amorphous Si52La33Al15 oxide by ML-r2SCAN (remark: a learned potential made the glass) → formation energy -3.24 eV per atom